Surrogate-model predictions

formula & functional & remark & result \\
\hline
hexagonal Ti$_{5}$Si$_{3}$(0001) on top of cubic Cs$_{2}$SnCl$_{6}$(111) & ML-predicted r²SCAN+rVV10 & this method failed a lab check: work of separation & work of separation (WoS) 1.97 J m⁻² \\
Ga(010) on NaTaO3(001) (orthorhombic perovskite structure) & ML-predicted r²SCAN+rVV10 & this method failed a lab check: a work of adhesion's change between two substrates & interfacial cleavage energy 0.77 J m⁻² \\
orthorhombic CaZrO$_{3}$(001) on top of orthorhombic BiInO$_{3}$(010) & ML-predicted r²SCAN+rVV10 & - & work of separation (WoS) 2.71 J m⁻² \\
Cu3Au-type PaIr$_{3}$(110) on top of fcc Pt(110) & ML-predicted r²SCAN+rVV10 & - & work of separation (WoS) 5.68 J m⁻² \\
Fd-3m SrPd2(110) on Fm-3m RbCl(110) & ML-predicted r²SCAN+rVV10 & this method failed a lab check: work of separation & work of separation (WoS) 0.49 J m⁻² \\
trigonal SiTe$_{2}$(0001) on top of cubic LuMg(110) & ML-predicted r²SCAN+rVV10 & - & work of separation (WoS) 2.09 J m⁻² \\
Fm-3m NdSe(100) on Pm-3m YPd3(111) & ML-predicted r²SCAN+rVV10 & - & work of separation (WoS) 1.97 J m⁻² \\
hexagonal CuS(0001) on top of tetragonal FeNi(101) & ML-predicted r²SCAN+rVV10 & - & work of separation (WoS) 2.78 J m⁻² \\
Pnma SrCaGe(001) on C2/c Y2SiO5(11-1) & ML-predicted r²SCAN+rVV10 & - & work of separation (WoS) 1.16 J m⁻² \\
tetragonal CoPt(001) on top of orthorhombic Cu$_{3}$Ge(100) & ML-predicted r²SCAN+rVV10 & - & work of separation (WoS) 3.68 J m⁻² \\
Im-3m Na(100) on Pm-3m TmAu(110) & ML-predicted r²SCAN+rVV10 & - & work of separation (WoS) 0.93 J m⁻² \\
cubic TaIr$_{3}$(100) on top of cubic ScPt(110) & ML-predicted r²SCAN+rVV10 & - & work of separation (WoS) 4.2 J m⁻² \\